Estimates for ideal, clean interfaces

{"compound": "cubic GaN(110) covered by Hf(0001)", "method": "ML-estimated r2SCAN+rVV10", "remark": "this method failed a lab check: work of separation", "W_sep [J/m^2]": 3.61}
{"compound": "AlF3(10-14) covered by SrHg(110)", "method": "ML-estimated r2SCAN+rVV10", "remark": "this method failed a lab check: work of separation", "W_sep [J/m^2]": 0.97}
{"compound": "Pd(001) on a Sr-terminated orthorhombic perovskite-structured SrZrO3(010) substrate", "method": "ML-estimated r2SCAN+rVV10", "remark": "this method failed a lab check: a work of adhesion's change between two substrates", "W_sep [J/m^2]": 1.3}
{"compound": "CoPt(101) covered by Au(111)", "method": "ML-estimated r2SCAN+rVV10", "W_sep [J/m^2]": 2.78}